Neural-network predictions for possibly hypothetical materials (not simulated directly).

Calculations on monoclinic Ce₄SbAsTe₂ (P2/m) with ML-r²SCAN yield an unscreened intraband plasma energy of 1.83 eV.
Calculations on tetragonal TaRh₂Zn (I4/mmm) with ML-r²SCAN yield an unscreened intraband plasma energy of 4.93 eV.
Calculations on YSc8In3Cu2Ru6 (Pmm2) with ML-r²SCAN yield an unscreened intraband plasma energy of 2.98 eV.
Calculations on orthorhombic Lu₈Cr₃Fe₃Ni₉Mo (Ima2) with ML-r²SCAN yield an unscreened intraband plasma energy of 1.87 eV.
With ML-r²SCAN, we obtain for tetragonal CoRh₂Mn₄ (I4/mmm) an unscreened intraband plasma energy of 3.50 eV.
Calculations on monoclinic PdAgSe₄ (C2/m) with ML-r2SCAN+rVV10 yield an unscreened intraband plasma energy of 4.28 eV.
Calculations on orthorhombic Zr₂AlSn₃ (Amm2) with ML-r²SCAN yield an unscreened intraband plasma energy of 3.37 eV.
With ML-r²SCAN, we obtain for tetragonal MnPt₂Ga₄ (I4/mmm) an unscreened intraband plasma energy of 5.16 eV.